Crystal	Symmetry	Case	Functional	Energy of formation [eV]
monoclinic Y2Te2S	C2/c	neutral sulfur monovacancy, S-rich	ML-r²SCAN+rVV10	5.0